ML estimates for known or invented materials (not simulated directly):

We ran ML-r2SCAN meta-GGA on palladium diselenide (space group Pa-3, #205) and found that its transverse sound speed is 1.63 km/s.